Machine-learning estimates, not calculations

According to ML-hybrid DFT (HSE06), a C–vacancy defect pair (CO–VSi) in α-quartz SiO<sub>2</sub> has a pairing energy (positive = bound) for C<sub>O</sub><sup>0</sup> + V<sub>Si</sub><sup>-2</sup> → (C<sub>O</sub>–V<sub>Si</sub>)<sup>-2</sup> of 5.29 eV.